# Learned estimates of DFT results for materials that may not exist

Calculations on hexagonal C(0001) on a SnSe(100) (Pnma) substrate with ML-r2SCAN+rVV10 (remark: this method failed a lab check) yield a work of separation per unit area of 0.33 J/m^2.
With ML-r2SCAN with HSE06 band edges, we obtain for a N-on-Y antisite in YGa4N5 (Cmc21) (remark: further charges may be stable) a charge-state transition level (1+/0) referenced to the VBM of 1.47 eV.
With ML-HSE06 on a learned potential's paths, we obtain for migration of the P vacancy in Na2Y2(PO4)2(SO4) (Cc) (ion charge: 2, path: the easiest) an activation barrier for hopping of 1.90 eV.
With ML-r2SCAN, we obtain for La2Sn5 on Ge(001) a γ_int of 0.22 J/m^2.
With ML-r2SCAN+rVV10, we obtain for Rb2N2Cl(110) (C2/m) a surface formation energy of 0.26 J/m^2.
With ML-r2SCAN+rVV10 with HSE06 band edges, we obtain for monoclinic TiO(20-1)/trigonal CaIr2P2(10-10) (remark: this method failed a lab check) an electron barrier height of 0.53 eV.
Calculations on amorphous Al0.5Tb0.5O0.91N0.39 on monolayer MoS2 with ML-r2SCAN with hybrid band edges (remark: a learned potential made the glass; this method failed a lab check; 4f levels left out) yield a conduction band discontinuity ΔE_c (positive if higher in Al0.5Tb0.5O0.91N0.39) of 2.62 eV.
Calculations on the interface between RuAl(110) and LaScO3(100) with ML-r2SCAN+rVV10 with HSE06 band edges yield an electron barrier height of 2.31 eV.
With an ML model of the study of adsorption in HSE06 (starting from r2SCAN+rVV10's structures), we obtain for CaIn2SnN4(010) (Pmn21) a sulfur adsorption energy calculated with the HSE06 hybrid functional of -0.49 eV.
Calculations on amorphous silicon yttrium aluminum lanthanum oxide (Y/(Si+Y+Al+La) = 0.16, Al/(Si+Y+Al+La) = 0.08, La/(Si+Y+Al+La) = 0.05) with an ML model of a learned potential yield a mass density of 2.91 g cm⁻³.
With ML-r2SCAN, we obtain for the TaPt3/c-BN(001) interface a γ_int of 4.30 J/m^2.
Calculations on a-Zr0.6Si0.4O2 on 4H-SiC with ML-r2SCAN with hybrid band edges (remark: a learned potential made the glass; this method failed a lab check) yield a conduction band discontinuity ΔE_c (positive if higher in Zr0.6Si0.4O2) of 1.13 eV.
Calculations on P-31c Ti3O(0001) on Fm-3m CdO(100) with ML-r2SCAN+rVV10 with HSE06 band edges (remark: this method failed a lab check) yield an electron barrier height of -1.07 eV.
With ML-r2SCAN, we obtain for Ti12SiSb3 (Fm-3) a bulk elastic modulus of 122 GPa.
Calculations on the (10-2) surface of Be2GaAl5Ge2N10 (P21) with ML-r2SCAN yield a VBM depth below vacuum of 5.74 eV.
With ML-r2SCAN+U, we obtain for SrMnNpO5 (P-1) a predicted band-gap energy of 1.01 eV.
Calculations on a dilute Co impurity in Ga (P63/mmc) with ML-r2SCAN yield a heat of solution with respect to the pure elemental solute of 0.36 eV.
Calculations on SnGe(PO4)2 (C2/m) with ML-r2SCAN yield a ΔE_f of -2.07 eV atom⁻¹.
Calculations on Li8SrSn4(211) (I4/mmm) with ML-r2SCAN yield a surface formation energy of 0.66 J/m^2.
With ML-r2SCAN+rVV10, we obtain for Ba2NiRh (R3m) a ΔE_f of -0.14 eV atom⁻¹.
With ML-r2SCAN on a learned potential's paths, we obtain for Cs migration by the interstitial mechanism in Cs2As2O5 (P1) (charge: 2, path: the easiest) an activation barrier for hopping of 0.26 eV.
With ML-r2SCAN, we obtain for Hf4Al4Fe2Co2Cu3 (P4mm) a shear modulus of 80 GPa.
Calculations on Hg0.6875Zn0.3125S0.0625Te0.9375/Zn0.5Cd0.5Te on CdTe(110) with ML-HSE06+SOC (remark: this method failed a lab check) yield a valence band discontinuity ΔE_v (positive if higher in Hg0.6875Zn0.3125S0.0625Te0.9375) of 0.28 eV.
Calculations on BiCoWO6 (P-31c) with ML-r2SCAN+U yield an ε_inf of 6.69.
Calculations on the P0.03125Ge0.96875–Ge heterointerface, strained to Si (001) with ML-HSE06+SOC (remark: this method failed a lab check) yield a valence band discontinuity ΔE_v (positive if higher in P0.03125Ge0.96875) of -0.03 eV.
With ML-r2SCAN+rVV10, we obtain for amorphous Sr48Al38Se14 oxide (remark: a learned potential made the glass) a modulus of elasticity of 65 GPa.
Calculations on K3NpTl2RuBr3O15 (Cc) with ML-r2SCAN yield an average electron effective mass of 12.4 m₀.
With ML-HSE06+SOC, we obtain for the InGaSb (In fraction 0.1875)–GaAsP (P fraction 0.5625) heterointerface, strained to Al0.5625Ga0.4375Sb (001) (remark: this method failed a lab check) a conduction band discontinuity ΔE_c (positive if higher in GaAs0.4375P0.5625) of -0.43 eV.
Calculations on ZnRuRhSi (Cmmm) with ML-HSE06 yield a predicted band-gap energy of 0.00 eV.
With ML-r2SCAN, we obtain for Na4Np3PuS8(10-14) (R-3m) a surface formation energy of 0.52 J/m^2.
With ML-r2SCAN, we obtain for a dilute Sr solute in Sn (I41/amd) a heat of solution with respect to the pure elemental solute of -1.18 eV.
Calculations on amorphous Si0.6Yb0.4O1.8 on GaN with ML-r2SCAN with hybrid band edges (remark: a learned potential made the glass; this method failed a lab check) yield a conduction band discontinuity ΔE_c (positive if higher in Si0.6Yb0.4O1.8) of 2.95 eV.